Estimated by a model fitted to DFT

- B2 TmTl(111)/rhombohedral SnSb2Te4(0001): ML-estimated r2SCAN+rVV10 (remark: this method failed a lab check: work of separation) work of separation 1.92 J/m²